| Crystal | Method | Remark | VBO (film relative to the substrate) [eV] |
|---|---|---|---|
| SrCaGe(100)/InSb(100) heterointerface, fit 2 | ML-r2SCAN+rVV10 with HSE06 band edges | - | 0.01 |
| Mg2Si(110)/Ag3AsSe3(11-20) heterointerface | ML-r2SCAN+rVV10 with HSE06 band edges | - | 0.44 |
| K2S(110)/MgAl2Se4(0001) heterointerface | ML-r2SCAN+rVV10 with HSE06 band edges | - | 0.51 |
| NaBr(100)/BeSe(110) heterointerface | ML-r2SCAN+rVV10 with HSE06 band edges | - | -1.34 |
| InSe(0001) [P-6m2]/InTaO4(010) heterointerface | ML-r2SCAN+rVV10 with HSE06 band edges | - | 1.99 |
| OsSb2(010)/SrTiO3(110) heterointerface | ML-r2SCAN+rVV10 with HSE06 band edges | - | 2.21 |
| RbTmS2(0001)/Nd2O2Se(0001) heterointerface | ML-r2SCAN+rVV10 with HSE06 band edges | 4f levels left out | 2.38 |
| Pm-3m Na3OCl(100) on P212121 Rb2S5(001) | ML-r2SCAN+rVV10 with HSE06 band edges | - | -0.51 |
| CaF2(111)/SrSiO3(11-1) heterointerface | ML-r2SCAN+rVV10 with HSE06 band edges | - | -1.84 |
| SrTiO3(100)/CuGaO2(01-12) heterointerface | ML-r2SCAN+rVV10 with HSE06 band edges | - | -1.87 |
| hexagonal MoTe2(0001)/K3Sb(0001) heterointerface | ML-r2SCAN+rVV10 with HSE06 band edges | - | -0.72 |
| MgO2H2(0001)/BiFeO3(11-20) heterointerface | ML-r2SCAN+rVV10 with HSE06 band edges | - | -0.38 |
| ZnSe(111)B/KNdTe2(0001) heterointerface | ML-r2SCAN+rVV10 with HSE06 band edges | 4f levels left out | -0.22 |
| Bi2Te3(0001)/Ga2AsP(001) [zincblende (100)] heterointerface | ML-r2SCAN+rVV10 with HSE06 band edges | - | -0.84 |
| SrF2(110)/rhombohedral BaTiO3(11-20) heterointerface | ML-r2SCAN+rVV10 with HSE06 band edges | - | -3.06 |
| I4/mmm Ba2ZrS4(001) on I-42m Cu2HgGeS4(001) | ML-r2SCAN+rVV10 with HSE06 band edges | - | -0.55 |
| F-43m ZnS(110) on Fm-3m CaO(100) | ML-r2SCAN+rVV10 with HSE06 band edges | - | 0.37 |
| tetragonal GeO2(100)/CaTiSiO5(100) heterointerface | ML-r2SCAN+rVV10 with HSE06 band edges | - | 0.50 |
| R-3m YOF(0001) on P42/nmc ZrO2(100), fit 2 | ML-r2SCAN+rVV10 with HSE06 band edges | - | -0.33 |
| SrCaSi(100)/rhombohedral LaAlO3(01-12) heterointerface | ML-r2SCAN+rVV10 with HSE06 band edges | - | 3.28 |
| HgF2(111)/PbF2(110) heterointerface, fit 2 | ML-r2SCAN+rVV10 with HSE06 band edges | - | -0.97 |
| Fm-3m GeTe(110) on F-43m ScNiBi(110) | ML-r2SCAN+rVV10 with HSE06 band edges | - | -0.11 |
| ZrSiO4(110)/Cu2SiS3(010) heterointerface, fit 2 | ML-r2SCAN+rVV10 with HSE06 band edges | - | -3.95 |
| Pb2OClF(010)/KBr(100) heterointerface | ML-r2SCAN+rVV10 with HSE06 band edges | - | -0.05 |